Surrogate-model predictions

A complex of substitutional gallium on the aluminum sublattice and manganese replacing an aluminum atom in wurtzite AlN was studied in estimated HSE06 (remark: shallow levels aren't counted), where its transition level above valence band (+2/+1) equals 0.68 eV.
Within ML-predicted HSE06, the Cd-on-Hf substitution adjacent to Li substituting for Zr in HfZrO4 in Pc (an ordered alloy) (remark: shallow levels aren't counted) is found to have a thermodynamic 0/-1 level above the valence band of 0.96 eV.